Estimated by a model fitted to DFT

When a Ba substitutional on Ga neighboring a N self-interstitial in wurtzite gallium(III) nitride (space group P63mc) is calculated with ML-predicted HSE06 (remark: shallow levels aren't counted), the (+/0) CTL above the VBM is 1.26 eV.